Approximate values: calculated results with some random noise added.

The upper bound on the 3D migration barrier for migration of the F interstitial in rutile titanium dioxide (P4₂/mnm, tetragonal, 1- charge state) (remark: In r2SCAN a form with the displaced host atom further from the guest, or the host further rearranged, lies up to 0.2 eV below the lowest compact form), according to approximate r2SCAN, is 0.55 eV.
The approximate r2SCAN prediction for the pair binding energy (energy released on pairing) for Al_Ga[0] + Fᵢ[+] → (Al_Ga–Fᵢ)[+] of Al on Ga's site next to interstitial F in wurtzite GaN (P63mc) (remark: Al_Ga–F_i can rearrange into a lower defect; F_i can rearrange into a lower defect) is 0.2 eV.
Going by approximate r²SCAN with HSE06 band edges, the φBp for a Pd₂Ge/GaN(0001̄) Schottky contact (remark: this method failed its lab check) should be about 0.97 eV.
Approximate HSE06 + SOC predicts the electron barrier from InAs into In₀.₅₆₂₅Al₀.₄₃₇₅As₀.₇₅Sb₀.₂₅ for the InAs/In₀.₅₆₂₅Al₀.₄₃₇₅As₀.₇₅Sb₀.₂₅ heterojunction on a (001) GaSb substrate to be about 0.5 eV.
The predicted pair binding energy (energy released on pairing) for neutral defects for As on Ga's site next to Si on Ga's site in zinc-blende GaAs (F-43m), using approximate HSE06, is about 0.8 eV.
This section concerns a Sr dopant on a Hf site in HfZrO₄ (HZO) (Pc, monoclinic, atomically ordered alloy) (remark: the host may rearrange around Sr_Hf(+1)), whose (0/+) charge transition level below the CBM in approximate HSE06 is 4.8 eV.
Using approximate HSE06, we find that the metastable (-/0) charge transition level above the VBM for a defect pair of a Ga dopant on an Al site and a F dopant on an O site in corundum (alumina) is 5.95 eV.
Approximate HSE06 puts the pair binding energy (energy released on pairing) for Fermi energy at the conduction band edge for a defect pair of a S dopant on an O site and a Be dopant on a Ga site in monoclinic gallium oxide at about 0.42 eV.
[approximate r2SCAN] The lowest energy found relative to the nearest-neighbour configuration for defects 3.23 Å apart in charge state +2 for a defect pair of an O dopant on a N site and a C dopant on a Ga site in wurtzite gallium nitride is 0.9 eV.
Method: approximate r²SCAN+rVV10 with HSE06 band edges; property: electron barrier from LaOS into GeO₂; structure: P3121 GeO2(10-10) on Cmce LaOS(110); value: about -1.31 eV.
Going by approximate HSE06, the (0/2+) charge transition level above the VBM for a defect pair of a Ta dopant on a Hf site and a N dopant on an O site in HfZrO₄ (HZO) (Pc, monoclinic, atomically ordered alloy) should be about 1.7 eV.
